Neural-network predictions for materials that may not exist (not simulated directly):

ML-DD-RSH-CAM gives Rb on Ba's site in BaSi2O5 [Pnma] (remark: further charges may be stable) a transition level above valence band (0/-1) of 2.7 eV.
ML-DD-RSH-CAM gives Ru on Pb's site in PbS [Fm-3m] (remark: further charges may be stable) a transition level above valence band (0/-1) of 0.7 eV.
ML-r2SCAN with HSE06 band edges gives Al on Si's site in Cu2HgSiSe4 [Pmn21] (remark: further charges may be stable) a transition level above valence band (0/-1) of 0.0 eV.
ML-HSE06 gives the V(P) defect in Sn2NiCdAsP3 [P21, no. 4] (remark: further charges may be stable) a transition level above valence band (0/-1) of 0.5 eV.
ML-HSE06 predicts that the Ta(U) defect in UK2O4 [I4/mmm, no. 139] (remark: further charges may be stable) has a transition level above valence band (0/-1) of 1.6 eV.
ML-HSE06 gives V on Co's site in YCoO3 [Pnma] (remark: further charges may be stable) a transition level above valence band (0/-1) of 2.8 eV.
ML-DD-RSH-CAM gives the V(O) defect in Ir2O3 [Pbcn, no. 60] (remark: further charges may be stable) a transition level above valence band (0/-1) of 1.5 eV.
ML-HSE06 gives the Zr(i) defect in Sn2Zr3Y4O15 [I-42m, no. 121] (remark: further charges may be stable) a transition level above valence band (0/-1) of 2.5 eV.
ML-DD-RSH-CAM gives F on S's site in AgPS [Pnma] (remark: further charges may be stable) a transition level above valence band (0/-1) of 0.6 eV.
ML-HSE06 predicts that the H(i) defect in CaC2O4 [Pmna, no. 53] (remark: further charges may be stable) has a transition level above valence band (0/-1) of 4.1 eV.
ML-r2SCAN with HSE06 band edges predicts that the Na(Zn) defect in ZnO [P63mc, no. 186] (remark: further charges may be stable) has a transition level above valence band (0/-1) of 0.4 eV.
ML-r2SCAN with HSE06 band edges predicts that the Sc(Zr) defect in Sr7ZrB6O18 [R-3, no. 148] (remark: further charges may be stable) has a transition level above valence band (0/-1) of 1.4 eV.
ML-HSE06 predicts that N on Sb's site in In3AlSb4 [P-43m] (remark: further charges may be stable) has a transition level above valence band (0/-1) of 0.7 eV.
ML-r2SCAN with HSE06 band edges gives the V(Bi) defect in BiFeS [P21/c, no. 14] (remark: further charges may be stable) a transition level above valence band (0/-1) of 0.6 eV.
ML-r2SCAN+rVV10 with HSE06 band edges gives the V(P) defect in BiAl5P4 [Pna21, no. 33] (remark: further charges may be stable) a transition level above valence band (0/-1) of 1.1 eV.
ML-DD-RSH-CAM gives the Al(Ge) defect in GeS2 [P42/nmc, no. 137] (remark: further charges may be stable) a transition level above valence band (0/-1) of 0.8 eV.
ML-r2SCAN with HSE06 band edges predicts that the Ni(Zn) defect in Zn2Li3SbO6 [C2/m, no. 12] (remark: further charges may be stable) has a transition level above valence band (0/-1) of 4.5 eV.
ML-HSE06 predicts that interstitial F in AgZnF5 [P-1] (remark: further charges may be stable) has a transition level above valence band (0/-1) of 1.5 eV.
ML-HSE06 gives the H(Se) defect in Ga2TeSe2 [I41md, no. 109] (remark: further charges may be stable) a transition level above valence band (0/-1) of 1.2 eV.
ML-r2SCAN with HSE06 band edges predicts that the N(Mo) defect in MoYN3 [C2/c, no. 15] (remark: further charges may be stable) has a transition level above valence band (0/-1) of 1.7 eV.
ML-HSE06 predicts that the Li(Ra) defect in RaSiO3 [P-1, no. 2] (remark: further charges may be stable) has a transition level above valence band (0/-1) of 0.7 eV.
ML-HSE06 gives a substitutional dysprosium impurity at the silver site in silver orthoborate (Ag3BO3) [R-3c] (remark: further charges may be stable; 4f levels left out) a transition level above valence band (0/-1) of 2.4 eV.
ML-r2SCAN with HSE06 band edges gives the Fe(Ta) defect in TaCs7S6 [C2, no. 5] (remark: further charges may be stable) a transition level above valence band (0/-1) of 1.5 eV.
ML-r2SCAN+rVV10 with HSE06 band edges predicts that the Al(Si) defect in Al2Si4O11 [P-1, no. 2] (remark: further charges may be stable) has a transition level above valence band (0/-1) of 1.9 eV.
ML-r2SCAN with HSE06 band edges predicts that the Sb(Se) defect in Ag2PSe3 [P212121, no. 19] (remark: further charges may be stable) has a transition level above valence band (0/-1) of 0.8 eV.
ML-DD-RSH-CAM gives the Cd(Be) defect in SnBe2GeAs4 [I-4, no. 82] (remark: further charges may be stable) a transition level above valence band (0/-1) of 1.6 eV.
ML-r2SCAN with HSE06 band edges gives the N(O) defect in SnTiO4 [I41md, no. 109] (remark: further charges may be stable) a transition level above valence band (0/-1) of 1.6 eV.
ML-r2SCAN with HSE06 band edges gives Tl on Al's site in Sr4YBi2AlO12 [P-1] (remark: further charges may be stable) a transition level above valence band (0/-1) of 3.0 eV.
ML-HSE06 predicts that the H(i) defect in Rb9K6Sb2As3S20 [Pnma, no. 62] (remark: further charges may be stable) has a transition level above valence band (0/-1) of 1.7 eV.
ML-HSE06 predicts that the Al(Ge) defect in GeS [Pnma, no. 62] (remark: further charges may be stable) has a transition level above valence band (0/-1) of 1.0 eV.
ML-HSE06 gives the C(Se) defect in Se [P3121, no. 152] (remark: further charges may be stable) a transition level above valence band (0/-1) of 1.0 eV.